Surrogate-model predictions

CsCl-type TmTl(111)/trigonal MgI₂(0001) | ML-estimated r2SCAN+rVV10 (remark: this method failed a lab check: work of separation) | interfacial work of separation: 0.53 J/m^2
tetragonal MoSi₂(101)/monoclinic CuAl(101̄) | ML-estimated r2SCAN+rVV10 | interfacial work of separation: 3 J/m^2
hexagonal NiSb(0001)/hexagonal La(0001) | ML-estimated r2SCAN+rVV10 | interfacial work of separation: 3.33 J/m^2
D022 NbGa₃(001)/Pu2C3-type Y₂C₃(100) | ML-estimated r2SCAN+rVV10 | interfacial work of separation: 2.08 J/m^2
cubic LaRh₂(111)/hexagonal Co(0001) | ML-estimated r2SCAN+rVV10 | interfacial work of separation: 2.83 J/m^2
Ta(110)/ZnWO₄(010) (wolframite structure) interface | ML-estimated r2SCAN+rVV10 (remark: this method failed a lab check: a work of adhesion's change between two substrates) | interfacial work of separation: 2.17 J/m^2
Im-3m Ta(110) on P63/mmc Ta3AlC2(0001) | ML-estimated r2SCAN+rVV10 | interfacial work of separation: 5.65 J/m^2
tetragonal CoPt(101)/rhombohedral Bi₂Se₃(0001) | ML-estimated r2SCAN+rVV10 (remark: this method failed a lab check: work of separation) | interfacial work of separation: 1.16 J/m^2
cubic Mo₃Si(110)/cubic YSe(100) | ML-estimated r2SCAN+rVV10 | interfacial work of separation: 2.64 J/m^2
P63/mmc Ti2AlN(0001) on P63/mmc NiAs(10-11) | ML-estimated r2SCAN+rVV10 | interfacial work of separation: 4.49 J/m^2
Pm-3m TmTl(110) on Pnma NiSi(001) | ML-estimated r2SCAN+rVV10 | interfacial work of separation: 2.61 J/m^2
tetragonal Sn(110)/trigonal Co₂AlSi₂(011̄1) | ML-estimated r2SCAN+rVV10 | interfacial work of separation: 1.93 J/m^2